Properties predicted by machine learning for real and hypothetical materials (not simulated directly):

When an Al3Sr electrode on a-SiO2 is calculated with ML-r²SCAN (remark: a learned potential made the glass; this method failed a lab check), the EWF is 3.0 eV.
When a triclinic Tb8Cr7IrO24(0 2 -3) slab [No. 2] is calculated with ML-r²SCAN+U (remark: 4f levels left out), the ionization energy is 4.9 eV.
We ran an ML model of a dielectric-dependent hybrid+SOC on LaLuO3/BaSnO3 on SrZr0.75Sn0.25O3(001) (remark: this method failed a lab check) and found that its conduction band offset of the second layer with respect to the first layer is -4.0 eV.
We ran ML-r²SCAN on PrPaBiO [P4/nmm] and found that its plasma frequency is 2.1 eV.
When trigonal RaSr6ScIO13 [No. 163] is calculated with ML-r²SCAN, the isotopically pure average lattice thermal conductivity at 300 K (r2SCAN, BTE) is 2.0 W/m-K.
We ran ML-TASK on tetragonal SrLa2Te4 [No. 122] and found that its predicted band gap is 2.3 eV.
When AlP(110) covered by WSi2 is calculated with ML-r²SCAN with HSE06 band edges (remark: this method failed a lab check), the electron Schottky barrier is 0.7 eV.
When the point defect H_i in spinel ZnSc2S4 is calculated with ML-r²SCAN with HSE06 band edges (remark: further charges may be stable), the (+/0) level relative to the valence band maximum is 1.6 eV.
We ran ML-r²SCAN on a neutral Se vacancy in Sc2O2Se [P21/c] (Se-rich) and found that its E_form is 4.1 eV.
We ran ML-r²SCAN on a dilute Ti solute in As [P63/mmc] and found that its E_sol relative to the pure solute element is -0.4 eV.
When tetragonal La3Mg10GaSi10 [No. 123] is calculated with ML-r²SCAN, the bulk modulus K is 66 GPa.
When Bi2Ir2O7(111) [Fd-3m] grown on KDyS2(0001) [R-3m], fit 2 is calculated with ML-r²SCAN+rVV10 (remark: this method failed a lab check), the W_sep is 0.7 J m⁻².